Surrogate-model predictions

formula; method; work of separation [J/m²]
oP₁₀-CrB₄(100) with a cubic TiW(100) [bcc (100)] overlayer; ML-estimated r²SCAN+rVV10; 5.87